crystal & symmetry & functional & energy separation of the spin-split valence bands [meV] \\
\hline
Li$_{4}$TaH$_{9}$ & R3 & ML-r2SCAN with spin–orbit coupling & 9.57 \\
CaVF7 & P21/m & ML-r2SCAN with spin–orbit coupling & 0.00 \\
CsTaMoO$_{6}$ & P$\bar{4}$ & ML-r2SCAN with spin–orbit coupling & 0.08 \\
YBiSc2(BO3)4 & P-1 & ML-r2SCAN with spin–orbit coupling & 0.00 \\
K2GeCr2O8 & R-3m & ML-r2SCAN with spin–orbit coupling & 0.00 \\
BeZnTe2P2S7 & P2/c & ML-r2SCAN with spin–orbit coupling & 0.00 \\
Fr$_{3}$Na$_{3}$SrCl$_{8}$ & Pca2$_{1}$ & ML-r2SCAN with spin–orbit coupling & 0.20 \\
BaAgAuTe$_{2}$ & Cmme & ML-r2SCAN with spin–orbit coupling & 0.00 \\
Mg$_{3}$AsN & Pm$\bar{3}$m & ML-r2SCAN with spin–orbit coupling & 0.00 \\
CuGaSiSe$_{4}$ & I$\bar{4}$ & ML-r2SCAN with spin–orbit coupling & 0.41 \\
C$_{12}$H$_{9}$ClFNO$_{3}$ & P$\bar{1}$ & ML-r2SCAN with spin–orbit coupling & 0.00 \\
C$_{7}$H$_{8}$BrN$_{3}$O$_{4}$ & Cc & ML-r2SCAN with spin–orbit coupling & 0.62 \\
LiPdInO$_{4}$ & Imma & ML-r2SCAN with spin–orbit coupling & 0.00 \\
MgZn2Se3 & Imm2 & ML-r2SCAN with spin–orbit coupling & 0.00 \\
Y$_{2}$Cu$_{2}$O$_{5}$ & Pna2$_{1}$ & ML-r2SCAN with spin–orbit coupling & 0.71 \\
Rb$_{2}$ZnBiH & P2$_{1}$/m & ML-r2SCAN with spin–orbit coupling & 0.00 \\
CsLa(CS$_{3}$)$_{2}$ & C2/c & ML-r2SCAN with spin–orbit coupling & 0.00 \\
C$_{14}$H$_{14}$ClN$_{3}$Au$_{2}$ & P2$_{1}$ & ML-r2SCAN with spin–orbit coupling & 7.67 \\
BaGaSnH & P3m1 & ML-r2SCAN with spin–orbit coupling & 0.02 \\
Ba$_{2}$CdSbP & P2$_{1}$/m & ML-r2SCAN with spin–orbit coupling & 0.00 \\
K$_{2}$CAs$_{4}$O$_{12}$ & I$\bar{4}$ & ML-r2SCAN with spin–orbit coupling & 0.07 \\
Li$_{4}$CuAgP$_{2}$S$_{8}$ & I$\bar{4}$ & ML-r2SCAN with spin–orbit coupling & 1.42 \\
Ba$_{5}$RuO$_{4}$(PO$_{4}$)$_{2}$ & P2$_{1}$2$_{1}$2$_{1}$ & ML-r2SCAN with spin–orbit coupling & 0.82 \\
CaScCuTe$_{3}$ & P2$_{1}$/m & ML-r2SCAN with spin–orbit coupling & 0.00 \\